At the ML-r²SCAN level, Mg4Co3Pt [I4/mmm] shows a universal anisotropy factor A_U of 1.15.
According to ML-r²SCAN, YPdGa [F-43m] has a universal anisotropy factor A_U of 0.59.
According to ML-r²SCAN, CaIrGaSn [Amm2] has a universal anisotropy factor A_U of 1.00.
At the ML-r²SCAN level, EuAg4Au8 [I4/mmm] shows a universal anisotropy factor A_U of 0.58.